Machine-learning estimates, not calculations

When an In–vacancy defect pair (In_Mg–V_O) in B1 magnesium oxide is calculated with surrogate hybrid DFT (HSE06), the binding energy (positive if they attract) (In_Mg(0) + v_O(0) → In_Mg–v_O(0)) is 1.44 eV.
We ran surrogate hybrid DFT (HSE06) on a Be–O defect pair (Be_Si–O_N) in beta-silicon nitride (No. 176) and found that its binding energy (positive if they attract) (Be_Si(-1) + O_N(+1) → Be_Si–O_N(0)) is 1.65 eV.
When interstitial C next to interstitial K in α-quartz SiO2 (P3221) is calculated with ML-predicted hybrid DFT (HSE06), the binding energy (positive if they attract) (C_i(+2) + K_i(+1) → C_i–K_i(+3)) is -1.31 eV.
When a Ga–Sc defect pair (Ga_Ge–Sc_Ge) in tetragonal germanium dioxide is calculated with ML-estimated hybrid DFT (HSE06), the binding energy (positive if they attract) (Fermi level at mid-gap) is -0.41 eV.